Properties predicted by machine learning for known or invented materials

When GaAs0.3125Sb0.6875/In0.375Al0.5Ga0.125As on InP(001) is calculated with ML-HSE06 with spin–orbit coupling (remark: this method failed a lab check), the conduction band offset Ec(In₀.₃₇₅Al₀.₅Ga₀.₁₂₅As) − Ec(GaAs₀.₃₁₂₅Sb₀.₆₈₇₅) is -0.08 eV.
We ran ML-HSE06 with spin–orbit coupling on the In₀.₀₆₂₅Ga₀.₉₃₇₅As/In₀.₁₈₇₅Al₀.₂₅Ga₀.₅₆₂₅As heterojunction, pseudomorphic on Si(001) (remark: this method failed a lab check) and found that its conduction band offset Ec(In₀.₁₈₇₅Al₀.₂₅Ga₀.₅₆₂₅As) − Ec(In₀.₀₆₂₅Ga₀.₉₃₇₅As) is 0.06 eV.
We ran ML-HSE06 with spin–orbit coupling on the Al₀.₅₆₂₅Ga₀.₄₃₇₅N/ZnO heterojunction, pseudomorphic on GaN(101̄0) (remark: this method failed a lab check) and found that its conduction band offset Ec(ZnO) − Ec(Al₀.₅₆₂₅Ga₀.₄₃₇₅N) is -0.94 eV.
When the InSb/In₀.₈₇₅Al₀.₁₂₅As heterojunction, pseudomorphic on GaSb(001) is calculated with ML-HSE06 with spin–orbit coupling (remark: this method failed a lab check), the conduction band offset Ec(In₀.₈₇₅Al₀.₁₂₅As) − Ec(InSb) is -0.59 eV.